Crystal	Space group	System	Functional	Remark	Formation energy with the Fermi level at midgap [eV]
TiMg3BaN4	Cm, #8	antisite magnesium on the barium sublattice, in the growth that favours it most	ML-r²SCAN with HSE06 band edges	further charges may be stable	1.69
Tl2ZnO2	Ibam	Si on Tl's site, in the growth that favours it most	ML-r²SCAN with HSE06 band edges	further charges may be stable	2.98